## TlYS3 (Pnma)
ML-DFT-r2SCAN results
ε_elec from r2SCAN: 7.86